Estimated by a model fitted to DFT

compound, functional, remark, W_sep [J m⁻²]
Cmce Ga(111) on Pnnm InS(010), ML-estimated r²SCAN+rVV10, this method failed a lab check: work of separation, 1.13
P21/m HfTe3(001) on P-6m2 NbN(10-12), ML-estimated r²SCAN+rVV10, -, 1.92
Pm-3m SmRh(110) on P-6m2 TaN(10-11), ML-estimated r²SCAN+rVV10, -, 3.5
monoclinic Nb2Se(001)/cubic SrHg(100) interface, ML-estimated r²SCAN+rVV10, -, 1.28
monoclinic Ni3Sn4(001)/hexagonal TiB2(10-12) interface, ML-estimated r²SCAN+rVV10, -, 3.2
cubic Li(110)/trigonal MgBr2(0001) interface, ML-estimated r²SCAN+rVV10, this method failed a lab check: work of separation, 0.27
tetragonal Nb3Si2(110)/cubic Nb(110) interface, ML-estimated r²SCAN+rVV10, -, 4.33
P6/mmm SrPd5(10-10) on P4/mbm Ta3B2(110), ML-estimated r²SCAN+rVV10, -, 4.71
P4/mmm NbIr(100) on Pa-3 PtP2(100), ML-estimated r²SCAN+rVV10, this method failed a lab check: work of separation, 3.71
Imma BaAg2(011) on I4/mcm Nb5Si3(101), ML-estimated r²SCAN+rVV10, -, 1.76
Im-3m Na(110) on C2/m Ni3Sn4(001), ML-estimated r²SCAN+rVV10, -, 1.14
hexagonal Y5Ge3(10-10)/hexagonal SrAs(10-10) interface, ML-estimated r²SCAN+rVV10, this method failed a lab check: work of separation, 2.4